Surrogate-model predictions

[ML-estimated r²SCAN+rVV10] P-62m Pd2Ge (10-10) on top of Fm-3m Co2MnSi (110): work per unit area to separate the interface into two free surfaces = 3.26 J/m²